Neural-network predictions for possibly hypothetical materials.

a-Te-Se-Si (36 at.% Se and 28 at.% Si, balance Te) by an ML model of a learned potential → density 3.78 g/cm³
LaW2As5 in P21/m, (101) surface by ML-DFT-r2SCAN → work function 4.42 eV
Mn2Fe6Ag4Ge5S11 in P-1 by ML-r²SCAN and r²SCAN+rVV10 → static dielectric constant 22.3
TaFeSi2 in P21 by ML-r²SCAN, quasi-harmonic to first order → mean linear thermal expansion at 300 K by r2SCAN 7.8 10⁻⁶/K